Machine-learning estimates, not calculations

- polar orthorhombic HfO2, H_i defect directly beside a single As atom replacing O: ML-estimated HSE06 binding energy for E_F pinned at the host's own trapped hole's level -1.77 eV